Estimates from a network trained on simulations for possibly hypothetical materials (not calculations)

* amorphous 40.8In2O3-59.2SiO2 (mol%): ML-r2SCAN+rVV10 (remark: a learned potential made the glass) Young's modulus 88 GPa
* amorphous 73.1HfO2-14.3Lu2O3-12.6SiO2 (mol%): ML-r2SCAN+rVV10 (remark: a learned potential made the glass) Young's modulus 132 GPa
* amorphous 78TiO2-16GeO2-6SiO2 (mol%): ML-r2SCAN+rVV10 (remark: a learned potential made the glass) Young's modulus 105 GPa
* Fe59W22Hf14P5 glass: ML-r2SCAN meta-GGA (remark: a learned potential made the glass; the modulus is about 15% above a fully relaxed glass's) Young's modulus 149 GPa